# Surrogate-model predictions for possibly hypothetical materials

K3Y3ZrS8 (R-3m) was studied in ML-r²SCAN+SOC, where its energy separation of the spin-split valence bands equals 0.00 meV.